Machine-learning estimates, not calculations

* beta-gallium oxide (No. 12), F interstitial neighboring a Ga vacancy: estimated HSE06 binding energy (positive if they attract) (between neutral defects) 2.17 eV
* alpha-quartz SiO2 (P3221), C on Si's site next to interstitial Si: ML-estimated HSE06 binding energy (positive if they attract) (Fermi level at the conduction band's bottom) 2.98 eV
* A-type lanthanum oxide, Ca substitutional on La neighboring a Be substitutional on La: ML-HSE06 binding energy (positive if they attract) (Be_La(-1) + Ca_La(-1) → Be_La–Ca_La(-2)) 0.03 eV
* tetragonal germanium dioxide, Ca substitutional on Ge neighboring an As substitutional on Ge: ML-HSE06 binding energy (positive if they attract) (As_Ge(+1) + Ca_Ge(+1) → As_Ge–Ca_Ge(+2)) 0.22 eV
* IGZO (InGaZnO4) (No. 10), Mn interstitial neighboring a Re substitutional on In, ordered alloy: ML-HSE06 binding energy (positive if they attract) (Re_In(0) + Mn_i(0) → Re_In–Mn_i(0)) 0.88 eV
* zircon-type hafnium silicate, N substitutional on O neighboring a K substitutional on Hf: estimated HSE06 binding energy (positive if they attract) (K_Hf(-2) + N_O(0) → K_Hf–N_O(-2)) 1.41 eV
* zinc-blende GaSb (F-43m), Be on Ga's site next to Cd on Ga's site: surrogate HSE06 binding energy (positive if they attract) (Fermi level at mid-gap) -0.19 eV
* zincblende indium phosphide (No. 216), In vacancy neighboring a F substitutional on P: estimated HSE06 binding energy (positive if they attract) (F_P(+2) + v_In(-2) → F_P–v_In(0)) 2.58 eV
* silicon-I, vanadium interstitial neighboring substitutional Pd: estimated HSE06 binding energy (positive if they attract) (Pd_Si(-1) + vanadium_i(+1) → Pd_Si–vanadium_i(0)) 1.47 eV
* c-boron nitride, P substitutional on N neighboring a C substitutional on N: ML-predicted HSE06 binding energy (positive if they attract) (C_N(0) + P_N(0) → C_N–P_N(0)) 0.43 eV
* wurtzite aluminum nitride, H interstitial neighboring a Sn substitutional on Al: ML-HSE06 binding energy (positive if they attract) (Sn_Al(+1) + H_i(+1) → Sn_Al–H_i(+2)) -0.52 eV
* fluorite calcium fluoride, F vacancy neighboring a Mo substitutional on Ca: ML-predicted HSE06 binding energy (positive if they attract) (Mo_Ca(0) + v_F(+1) → Mo_Ca–v_F(+1)) 0.38 eV
* disilicon dinitride oxide (Si2N2O) (No. 36), P substitutional on N neighboring a Li substitutional on Si: estimated HSE06 binding energy (positive if they attract) (Li_Si(-3) + P_N(0) → Li_Si–P_N(-3)) 0.45 eV
* o-hafnium oxide (No. 29), Si substitutional on Hf neighboring a Re substitutional on Hf: surrogate HSE06 binding energy (positive if they attract) (Fermi level at the conduction band's bottom) -0.89 eV
* cubic scandium oxide (No. 206), Zn substitutional on Sc neighboring a Ga substitutional on Sc: ML-HSE06 binding energy (positive if they attract) (between neutral defects) 0.27 eV
* 4H-silicon carbide, Na interstitial neighboring a vanadium substitutional on Si: surrogate HSE06 binding energy (positive if they attract) (vanadium_Si(-1) + Na_i(+1) → vanadium_Si–Na_i(0)) 0.92 eV